Estimates for ideal, clean interfaces

* KLaO2 (0001) with a Tc (10-11) overlayer: ML-estimated r2SCAN+rVV10 (remark: this method failed a lab check: work of separation) W_sep 0.5 J/m²
* Sr3BiN (110) with an Ir3Si (110) overlayer: ML-estimated r2SCAN+rVV10 (remark: this method failed a lab check: work of separation) W_sep 2.55 J/m²
* NbSe3 (10-1) with a Zr2Ni (101) overlayer: ML-estimated r2SCAN+rVV10 W_sep 2.61 J/m²
* RuO2 (110) with a PdSi (111) overlayer: ML-estimated r2SCAN+rVV10 W_sep 2.66 J/m²
* PtSe2 (0001) with an Al (100) overlayer: ML-estimated r2SCAN+rVV10 W_sep 0.71 J/m²
* FeSe2 (101) with a ZnGa2Te4 (100) overlayer: ML-estimated r2SCAN+rVV10 W_sep 0.49 J/m²
* Cu (100) with a Nb3Au (111) overlayer: ML-estimated r2SCAN+rVV10 W_sep 3.41 J/m²
* cubic GaN (100) with a LaMg2 (100) overlayer: ML-estimated r2SCAN+rVV10 (remark: this method failed a lab check: work of separation) W_sep 4.34 J/m²
* BeO2H2 (101) with a TmTl (111) overlayer: ML-estimated r2SCAN+rVV10 (remark: this method failed a lab check: work of separation) W_sep 1.08 J/m²
* BiFeO3 (11-20) with a Pd4Se (100) overlayer: ML-estimated r2SCAN+rVV10 (remark: this method failed a lab check: work of separation) W_sep 1.69 J/m²
* I41/amd SrCu2O2(100) on P63/mmc WS2(0001): ML-estimated r2SCAN+rVV10 W_sep 0.69 J/m²
* CuAu (001) with a hexagonal NbN (10-11) overlayer: ML-estimated r2SCAN+rVV10 W_sep 3.28 J/m²
* CuInSe2 (101) with a TaS2 (0001) overlayer: ML-estimated r2SCAN+rVV10 (remark: this method failed a lab check: work of separation) W_sep 0.41 J/m²
* Fd-3m YNi2(110) on C2/m TaTe2(20-1): ML-estimated r2SCAN+rVV10 W_sep 1.87 J/m²
* Ti5Si3 (10-10) with an YNi2 (100) overlayer: ML-estimated r2SCAN+rVV10 W_sep 3.73 J/m²
* ScNi2 (111) with a Hf2Ge (101) overlayer: ML-estimated r2SCAN+rVV10 W_sep 3.76 J/m²
* Pnma Co2Si(001) on I4/mmm Sr4P2O(001): ML-estimated r2SCAN+rVV10 (remark: this method failed a lab check: work of separation) W_sep 1.65 J/m²
* Na2Se (111) with a Nb2AlC (0001) overlayer: ML-estimated r2SCAN+rVV10 (remark: this method failed a lab check: work of separation) W_sep 0.89 J/m²
* BiInO3 (110) with a Sr2Nb5O9 (001) overlayer: ML-estimated r2SCAN+rVV10 (remark: this method failed a lab check: work of separation) W_sep 1.16 J/m²
* Sr (001) bonded to Ta-terminated tungsten carbide-structured TaN (0001): ML-estimated r2SCAN+rVV10 (remark: this method has passed no lab check, and failed one on pairs that react) W_sep 2.14 J/m²
* Ni (111) bonded to Li2CO3 (001): ML-estimated r2SCAN+rVV10 (remark: this method failed a lab check: a work of adhesion's change between two substrates) W_sep 0.5 J/m²
* P42/n Zr3Si(100) on Fm-3m SrO(100): ML-estimated r2SCAN+rVV10 (remark: this method failed a lab check: work of separation) W_sep 1.48 J/m²
* Cr(110) on HfSi2(111) (C49 structure): ML-estimated r2SCAN+rVV10 (remark: this method has passed no lab check, and failed one on pairs that react) W_sep 4.2 J/m²
* I4/mmm Sr4As2O(101) on P-3m1 CaMg2Sb2(10-11): ML-estimated r2SCAN+rVV10 W_sep 1.18 J/m²